Surrogate-model predictions

bixbyite indium oxide (Ia3̄), Nb_In–V_In by ML-estimated HSE06 (remark: shallow levels aren't counted) -> trap level Et − Ev (+3/+2) 0.14 eV
HfSiO₄ (hafnium silicate) (I4₁/amd), Ni_Hf–P_Si by surrogate HSE06 (remark: shallow levels aren't counted) -> trap level Et − Ev (-4/-6) 7.1 eV
ZrSiO4 (I41/amd), interstitial C next to interstitial Na by surrogate HSE06 (remark: shallow levels aren't counted) -> trap level Et − Ev (+2/+1) 2.94 eV
C (Fd-3m), Ru on C's site next to Sn on C's site by ML-estimated HSE06 (remark: shallow levels aren't counted) -> trap level Et − Ev (+2/+1) 1.95 eV
rhombohedral lanthanum aluminate (R3̄c), Sb_Al–Si_La by ML-HSE06 (remark: shallow levels aren't counted) -> trap level Et − Ev (+3/+1) 3.5 eV
α-quartz SiO2 (P3221), Ag on Si's site next to interstitial H by surrogate HSE06 (remark: shallow levels aren't counted) -> trap level Et − Ev (+1/0) 0.73 eV
4H-silicon carbide (P6₃mc), Mg_Si–Nᵢ by ML-estimated HSE06 (remark: shallow levels aren't counted) -> trap level Et − Ev (+1/0) 0.57 eV
β-gallium oxide (C2/m), V_Ga–Kᵢ by surrogate HSE06 (remark: shallow levels aren't counted) -> trap level Et − Ev (0/-1) 1.55 eV